formula	symmetry	system	functional	remark	result
FeMn₄BSe₈	F4̄3m	(100)-oriented surface	ML-r2SCAN	-	specific surface energy 0.33 J/m2
Rh3Ga	I4/mmm	-	ML-r2SCAN	-	predicted energy gap 0.00 eV
YCrO₃(100)/Si(100)	-	-	ML-r2SCAN+rVV10 with HSE06 band edges	-	VBM of the film relative to the substrate -2.53 eV
cubic GaN(110) deposited on ZnSnAs₂(110), lattice match 2	-	-	ML-r2SCAN+rVV10	this method failed a lab check	work of interfacial separation 1.25 J/m2
a-Ti₀.₆Zr₀.₄O₁.₄₅N₀.₃₆/4H-SiC stack	-	-	ML-r2SCAN with hybrid band edges	a learned potential made the glass; this method failed a lab check	CBM of the insulator relative to the semiconductor -0.69 eV
a-As₃₀Te₂₅Se₄₅	-	-	ML-r2SCAN+D3	a learned potential made the glass	ΔE_form 0.03 eV/atom
Sb3Si2	P-3m1	-	ML-r2SCAN	without LO-TO splitting	maximum zone-center phonon frequency (no LO-TO splitting) 391 cm^-1
SrLaMnTaO₆	Pc	-	ML-HSE06, on the structure from r2SCAN+U	-	high-frequency dielectric constant ε_∞ 4.24
Gd₂Zn₄Cd₂Te₇Se₂	P1̄	carriers: both	ML-HSE06 with spin-orbit coupling where it matters	-	conduction-band effective mass 0.96 mₑ
K₂PtS₂(001)/RbNdS₂(101̄4)	-	-	ML-r2SCAN+rVV10 with HSE06 band edges	4f levels left out	VBM of the film relative to the substrate 1.36 eV
FeBO₃(101̄4)/monoclinic Al₂O₃(100)	-	-	ML-r2SCAN+rVV10 with HSE06 band edges	-	VBM of the film relative to the substrate -0.58 eV
lithium phosphate (Li₃PO₄)	Pmn2₁	N dopant on an O site	ML-HSE06	further charges may be stable	trap level E_t − E_v (−/0) 3.47 eV
a-As₂₂Sb₂₈Te₅₀	-	-	ML-r2SCAN with HSE06's shift	a learned potential made the glass; this method failed a lab check	predicted band gap energy by the Tauc method 0.62 eV
Ta₃Mn₁₅Nb₈Al₄	R3̄	-	ML-r2SCAN	-	electron-phonon resistivity at 300 K 113 μΩ-cm
Sr3PbS4	Cmmm	-	ML-HSE06	-	high-frequency dielectric constant ε_∞ 5.34
Mg₂FeSiS₄	Pmn2₁	(010)-oriented surface	ML-RPBE	-	DFT-RPBE adsorption energy E_ads of H 0.97 eV